NaAlSi2C3 in P42/mmc by ML-HSE06 -> predicted energy gap 1.52 eV
C34H30N4O2 in P1 by ML-HSE06 -> predicted energy gap 2.87 eV
Gd24Ga7BO47 in P4_2/nmc by ML-HSE06 -> predicted energy gap 3.25 eV
AlAs2 in C2/c by ML-HSE06 -> predicted energy gap 1.29 eV
CaRhCuSn2 in P4/nmm by ML-HSE06 -> predicted energy gap 0.00 eV
Ba2MgB2S6 in C2/m by ML-HSE06 -> predicted energy gap 2.78 eV
Li10Rh2H7 in P-3m1 by ML-HSE06 -> predicted energy gap 0.00 eV
CaFe2O4-type BaHo2O4 by ML-HSEsol (remark: 4f levels left out) -> predicted energy gap 4.85 eV